ML-r2SCAN gives NaLa4In2S3 (R-3m) a ΔEf of -1.58 eV per atom.
ML-r2SCAN predicts that Gd6RuTe2 (P-62m) has a ΔEf of -0.83 eV per atom.